ML-r2SCAN+U predicts that the (100) surface of CuFeGa4O8 (P-1) has a valence band maximum below the vacuum level of 5.1 eV.
ML-r2SCAN predicts that a Hf3Rb2SiO10(0 0 1) slab (Pmmn, No. 59) has a valence band maximum below the vacuum level of 4.3 eV.